Estimated by a model fitted to DFT

According to ML-predicted r2SCAN+rVV10, the monoclinic HfZrO₄ (001) [ferroelectric hafnia (100)]/cubic Lu₂Ti₂O₇ (100) interface has an interface separation energy of 2.22 J m-2.
At the ML-predicted r2SCAN+rVV10 level, the cubic TaN (100)/marcasite-type CuSe₂ (101) interface shows an interface separation energy of 1.93 J m-2.
According to ML-predicted r2SCAN+rVV10, R-3m Sb(0001) on R-3c Ga2O3(0001) (remark: this method failed a lab check: work of separation) has an interface separation energy of 0.47 J m-2.
At the ML-predicted r2SCAN+rVV10 level, the cubic HfRu (100)/tetragonal AlGaAs₂ (001) [zincblende (100)] interface (remark: this method failed a lab check: work of separation) shows an interface separation energy of 2.94 J m-2.
At the ML-predicted r2SCAN+rVV10 level, the orthorhombic TiSi (110)/4H SiC (101̄0) interface (remark: this method failed a lab check: work of separation) shows an interface separation energy of 2.68 J m-2.
At the ML-predicted r2SCAN+rVV10 level, the fcc Cu (100)/rock-salt HoN (100) interface (remark: this method failed a lab check: work of separation) shows an interface separation energy of 1.76 J m-2.
According to ML-predicted r2SCAN+rVV10, P42/mnm CrO2(100) on R-3m GeSb2Te4(0001) (remark: this method failed a lab check: work of separation) has an interface separation energy of 0.59 J m-2.
According to ML-predicted r2SCAN+rVV10, the B2 ErMg (100)/tetragonal Ba₄Sb₂O (001) interface (remark: this method failed a lab check: work of separation) has an interface separation energy of 1.1 J m-2.
According to ML-predicted r2SCAN+rVV10, the tetragonal Ta₅Si₃ (110)/cubic TiW (110) [bcc (110)] interface has an interface separation energy of 4.89 J m-2.
At the ML-predicted r2SCAN+rVV10 level, the TiO₂ (110) [P4₂/mnm]/orthorhombic Ag₂GeS₃ (010) interface shows an interface separation energy of 0.72 J m-2.
According to ML-predicted r2SCAN+rVV10, the cubic Nb₃Ge (110)/bcc Li (110) interface has an interface separation energy of 2 J m-2.
At the ML-predicted r2SCAN+rVV10 level, the cubic TaC (100)/PbFCl-type LaSF (001) interface (remark: this method failed a lab check: work of separation) shows an interface separation energy of 0.8 J m-2.
According to ML-predicted r2SCAN+rVV10, the cubic LuMg (100)/cubic BaZrO₃ (100) interface (remark: this method failed a lab check: work of separation) has an interface separation energy of 2.03 J m-2.
At the ML-predicted r2SCAN+rVV10 level, the cubic LaCd (110)/cubic AlAs (110) interface (remark: this method failed a lab check: work of separation) shows an interface separation energy of 1.8 J m-2.
According to ML-predicted r2SCAN+rVV10, the TiSi₂ (010) [Fddd]/zinc-blende ZnTe (111)B interface (remark: this method failed a lab check: work of separation) has an interface separation energy of 0.96 J m-2.
At the ML-predicted r2SCAN+rVV10 level, the orthorhombic Pd₃Te₂ (010)/tetragonal BaWO₄ (001) interface (remark: this method failed a lab check: work of separation) shows an interface separation energy of 0.56 J m-2.
According to ML-predicted r2SCAN+rVV10, the tetragonal V₅Si₃ (101)/orthorhombic CaTi₂O₄ (010) interface has an interface separation energy of 2.37 J m-2.
According to ML-predicted r2SCAN+rVV10, Pt(111) on W2C(111) (ζ-Fe2N structure) (remark: this method has passed no lab check, and failed one on pairs that react) has a work of interfacial separation per unit area of 4.32 J m-2.
According to ML-predicted r2SCAN+rVV10, the L12 ThRh₃ (100)/AlB2-type ThNi₂ (0001) interface has an interface separation energy of 4.6 J m-2.
At the ML-predicted r2SCAN+rVV10 level, the rhombohedral Y₂C (0001)/hexagonal Pd₂Si (0001) interface shows an interface separation energy of 3.55 J m-2.
At the ML-predicted r2SCAN+rVV10 level, the hexagonal Pd₂Si (112̄1)/perovskite YScO₃ (110) interface (remark: this method failed a lab check: work of separation) shows an interface separation energy of 1.42 J m-2.
According to ML-predicted r2SCAN+rVV10, P6/mmm LaCu2(10-10) on I41/amd Mo2N(101) has an interface separation energy of 4.05 J m-2.
At the ML-predicted r2SCAN+rVV10 level, P4/nmm PaAs2(001) on Fm-3m KCl(100) (remark: this method failed a lab check: work of separation) shows an interface separation energy of 0.28 J m-2.
According to ML-predicted r2SCAN+rVV10, the fcc Al (110)/orthorhombic SrZrO₃ (001) interface (remark: this method failed a lab check: work of separation) has an interface separation energy of 1.72 J m-2.
According to ML-predicted r2SCAN+rVV10, the YB₂ (101̄1) (aluminium diboride type)–Ta (110) interface (remark: this method has passed no lab check, and failed one on pairs that react) has a work of interfacial separation per unit area of 3.41 J m-2.
According to ML-predicted r2SCAN+rVV10, the hexagonal Nb₅N₆ (0001)/TaN (101̄0) [P6̄2m] interface has an interface separation energy of 3.19 J m-2.
According to ML-predicted r2SCAN+rVV10, the hexagonal TaSi₂ (0001)/bcc Li (100) interface has an interface separation energy of 2.01 J m-2.
According to ML-predicted r2SCAN+rVV10, the orthorhombic SrHfO₃ (010)/trigonal PtS₂ (0001) interface has an interface separation energy of 0.59 J m-2.
At the ML-predicted r2SCAN+rVV10 level, the GaN (112̄0) (wurtzite type)–In (101) interface (remark: this method failed its lab check) shows a work of interfacial separation per unit area of 1.18 J m-2.
According to ML-predicted r2SCAN+rVV10, the L10 MnPt (101)/orthorhombic CrB (010) interface has an interface separation energy of 4.33 J m-2.
At the ML-predicted r2SCAN+rVV10 level, the TiSi-terminated Ti₅Si₃ (101̄1) (Mn5Si3 type)–V (110) interface (remark: this method has passed no lab check, and failed one on pairs that react) shows a work of interfacial separation per unit area of 3.94 J m-2.
According to ML-predicted r2SCAN+rVV10, the hexagonal BeO (0001)A/orthorhombic TcP₃ (100) interface has an interface separation energy of 1.54 J m-2.